{"formula": "Rb6Ba4PaNbTe12", "sg": "C2/c", "case": "Pd on Te's site", "xc": "ML-DFT-HSE06", "remark": "further charges may be stable", "acceptor ionization energy (0/-1) [eV]": 0.99}
{"formula": "CaTaCu2As3", "sg": "C2", "case": "Cu on As's site", "xc": "ML-DD-RSH-CAM", "remark": "further charges may be stable", "acceptor ionization energy (0/-1) [eV]": 0.47}
{"formula": "Al3O3N", "sg": "R-3m", "case": "interstitial N", "xc": "ML-r²SCAN with HSE06 band edges", "remark": "further charges may be stable", "acceptor ionization energy (0/-1) [eV]": 3.26}
{"formula": "YNaS2", "sg": "R-3m", "case": "Na monovacancy", "xc": "ML-r²SCAN with HSE06 band edges", "remark": "further charges may be stable", "acceptor ionization energy (0/-1) [eV]": 0.37}
{"formula": "PbSi2O5", "sg": "C2/c", "case": "N-for-O substitution", "xc": "ML-DFT-HSE06", "remark": "further charges may be stable", "acceptor ionization energy (0/-1) [eV]": 1.61}
{"formula": "BiSc(BO3)2", "sg": "R-3", "case": "F on O's site", "xc": "ML-r²SCAN with HSE06 band edges", "remark": "further charges may be stable", "acceptor ionization energy (0/-1) [eV]": 4.12}
{"formula": "GaInAg2S4", "sg": "I-4", "case": "N-for-S substitution", "xc": "ML-DD-RSH-CAM", "remark": "further charges may be stable", "acceptor ionization energy (0/-1) [eV]": 1.03}
{"formula": "Nb3Sb2Te5", "sg": "I-43m", "case": "N-for-Te substitution", "xc": "ML-r²SCAN with HSE06 band edges", "remark": "further charges may be stable", "acceptor ionization energy (0/-1) [eV]": 0.76}
{"formula": "Al2O3", "sg": "R-3c", "case": "Cr-for-Al substitution", "xc": "ML-DFT-HSE06", "remark": "further charges may be stable", "acceptor ionization energy (0/-1) [eV]": 6.04}
{"formula": "Sn2Al2MgO8", "sg": "P-1", "case": "Pd-for-Al substitution", "xc": "ML-r²SCAN with HSE06 band edges", "remark": "further charges may be stable", "acceptor ionization energy (0/-1) [eV]": 3.37}
{"formula": "Cu2Mg2Sr3As4", "sg": "P-3m1", "case": "Li-for-Sr substitution", "xc": "ML-r²SCAN with HSE06 band edges", "remark": "further charges may be stable", "acceptor ionization energy (0/-1) [eV]": 0.02}
{"formula": "K4SiO4", "sg": "P2_1/c", "case": "B-for-Si substitution", "xc": "ML-DFT-HSE06", "remark": "further charges may be stable", "acceptor ionization energy (0/-1) [eV]": 2.04}
{"formula": "Ti2La2O7", "sg": "P2_1/c", "case": "N-for-O substitution", "xc": "ML-DFT-HSE06", "remark": "further charges may be stable", "acceptor ionization energy (0/-1) [eV]": 2.11}
{"formula": "CrAgP2Se6", "sg": "C2", "case": "Al-for-Cr substitution", "xc": "ML-DFT-HSE06", "remark": "further charges may be stable", "acceptor ionization energy (0/-1) [eV]": 0.84}
{"formula": "Al2CdS4", "sg": "Cmcm", "case": "S monovacancy", "xc": "ML-r²SCAN with HSE06 band edges", "remark": "further charges may be stable", "acceptor ionization energy (0/-1) [eV]": 2.90}
{"formula": "TbPO4", "sg": "I41/amd", "case": "Mg on Tb's site", "xc": "ML-r²SCAN with HSE06 band edges", "remark": "further charges may be stable; 4f levels left out", "acceptor ionization energy (0/-1) [eV]": 1.26}